Task: estimate the ML-r²SCAN result for Rh4IrZn5 [R3].
Answer: √⟨v_F²⟩ 5.33 ×10⁵ m/s

Q: What does ML-r²SCAN give for Mg4Si2N [I4/mmm]?
A: The √⟨v_F²⟩ is 5.48 ×10⁵ m/s.

Task: estimate the ML-r²SCAN result for orthorhombic Lu$_{21}$Ge$_4$Te$_3$S$_{20}$ [#71].
Answer: √⟨v_F²⟩ 5.82 ×10⁵ m/s

Task: estimate the ML-r²SCAN result for tetragonal SmZrGe [#139].
Answer: √⟨v_F²⟩ 3.43 ×10⁵ m/s

Q: What does ML-r²SCAN give for monoclinic La$_4$Ru$_2$Au$_3$ [#12]?
A: The √⟨v_F²⟩ is 3.55 ×10⁵ m/s.

Q: What does ML-r²SCAN give for orthorhombic Sr$_3$ZnSe [#63]?
A: The √⟨v_F²⟩ is 3.36 ×10⁵ m/s.

Q: What does ML-r²SCAN give for rhombohedral Y$_2$AgSnAsRh$_2$ [#160]?
A: The √⟨v_F²⟩ is 4.35 ×10⁵ m/s.

Q: What does ML-r²SCAN give for orthorhombic HgPd$_6$Cu$_5$ [#65]?
A: The √⟨v_F²⟩ is 7.64 ×10⁵ m/s.

Q: What does ML-r²SCAN give for tetragonal CrGe$_6$Te [#123]?
A: The √⟨v_F²⟩ is 5.66 ×10⁵ m/s.

Q: What does ML-r²SCAN give for orthorhombic ScHf$_4$ [#74]?
A: The √⟨v_F²⟩ is 2.76 ×10⁵ m/s.

Task: estimate the ML-r²SCAN result for rhombohedral Ca$_2$PtIn$_3$ [#166].
Answer: √⟨v_F²⟩ 7.41 ×10⁵ m/s

Task: estimate the ML-r²SCAN result for orthorhombic Pt$_2$NiGe [#51].
Answer: √⟨v_F²⟩ 3.07 ×10⁵ m/s

Task: estimate the ML-r²SCAN result for rhombohedral BaPdMnTa [#160].
Answer: √⟨v_F²⟩ 3.12 ×10⁵ m/s

Q: What does ML-r²SCAN+rVV10 give for tetragonal SrPdZr$_2$ [#129]?
A: The √⟨v_F²⟩ is 3.56 ×10⁵ m/s.

Q: What does ML-r²SCAN give for tetragonal CaMnAs$_2$ [#129]?
A: The √⟨v_F²⟩ is 8.9 ×10⁵ m/s.

Q: What does ML-r²SCAN give for orthorhombic ordered Al$_{0.9}$In$_{0.1}$ [#65]?
A: The √⟨v_F²⟩ is 13.2 ×10⁵ m/s.

Task: estimate the ML-r²SCAN result for Pb3Sn2 [R-3m].
Answer: √⟨v_F²⟩ 11.8 ×10⁵ m/s

Task: estimate the ML-r²SCAN result for Sr2YCu9 [R-3m].
Answer: √⟨v_F²⟩ 4.28 ×10⁵ m/s

Q: What does ML-r²SCAN give for monoclinic HfPd$_5$Al$_6$ [#10]?
A: The √⟨v_F²⟩ is 6.09 ×10⁵ m/s.

Task: estimate the ML-r²SCAN result for orthorhombic LaYPt$_2$Ge$_4$ [#71].
Answer: √⟨v_F²⟩ 5.56 ×10⁵ m/s

Task: estimate the ML-r²SCAN result for hexagonal Ti$_6$CoZn$_2$ [#189].
Answer: √⟨v_F²⟩ 1.62 ×10⁵ m/s

Q: What does ML-r²SCAN give for tetragonal CuZnMg$_4$ [#140]?
A: The √⟨v_F²⟩ is 9.3 ×10⁵ m/s.

Q: What does ML-r²SCAN give for hexagonal HfTiSbAs [#187]?
A: The √⟨v_F²⟩ is 3.34 ×10⁵ m/s.

Q: What does ML-r²SCAN give for trigonal Ba$_3$YInCu$_3$Pd$_2$ [#156]?
A: The √⟨v_F²⟩ is 4.13 ×10⁵ m/s.

Q: What does ML-r²SCAN+rVV10 give for orthorhombic Ba$_2$In$_3$Bi$_4$ [#64]?
A: The √⟨v_F²⟩ is 5.58 ×10⁵ m/s.

Task: estimate the ML-r²SCAN result for orthorhombic Ba$_2$Sb$_4$OIn$_3$ [#38].
Answer: √⟨v_F²⟩ 6.62 ×10⁵ m/s

Q: What does ML-r²SCAN give for orthorhombic Mg$_2$Ag$_5$Pd [#55]?
A: The √⟨v_F²⟩ is 10.3 ×10⁵ m/s.

Q: What does ML-r²SCAN give for monoclinic In$_5$Si$_6$TeMo [#10]?
A: The √⟨v_F²⟩ is 4.73 ×10⁵ m/s.

Task: estimate the ML-r²SCAN result for orthorhombic LaAl$_5$AgGe$_8$Pt$_7$ [#29].
Answer: √⟨v_F²⟩ 5.83 ×10⁵ m/s

Task: estimate the ML-r²SCAN result for ScTi2N2 [C2/m].
Answer: √⟨v_F²⟩ 3.29 ×10⁵ m/s

Task: estimate the ML-r²SCAN result for trigonal KNb$_6$S$_8$ [#147].
Answer: √⟨v_F²⟩ 3.24 ×10⁵ m/s

Task: estimate the ML-r²SCAN result for monoclinic Zr$_2$Ti$_4$Sn$_3$C$_3$ [#15].
Answer: √⟨v_F²⟩ 4.24 ×10⁵ m/s